Compound & Space group & System & Method & Result \\
\hline
InPd7 & #225 & (111) surface plane & ML-RPBE & RPBE adsorption energy of S -1.3 eV \\
Pu6Fe3Ni6Ge7 & #225 & (110) surface plane & ML-RPBE & RPBE adsorption energy of O -1.8 eV \\
AcPtGe & #189 & (10-10) surface plane & ML-RPBE & DFT-RPBE CH3 adsorption energy 0.6 eV \\
KBi2CuS4 & Cmc21 & (131) surface & ML-r2SCAN & E_ads(N) from r2SCAN 1.9 eV \\
Ca2Cu(PO4)2 & #12 & (001) surface plane & ML-r2SCAN & E_ads(H) from r2SCAN 0.3 eV \\
Al4SeS8 & F-43m & (111) surface & an ML model of the study of adsorption in HSE06 (starting from r2SCAN's structures) & OH adsorption energy (HSE06) 0.4 eV \\
Ta8Si12Sn9O & P4mm & (101) surface & ML-RPBE & RPBE adsorption energy of H -0.5 eV \\
Ta6Nb5Rh & Immm & (101) surface & ML-RPBE & RPBE adsorption energy of N -2.3 eV \\